Machine-learning estimates, not calculations

At the ML-r2SCAN+rVV10 level, the interface between Pt (001) and Cu₂O (111) (cuprite type) (remark: this method failed a lab check: a work of adhesion's change between two substrates) shows an ideal work of separation of 2.5 J/m2.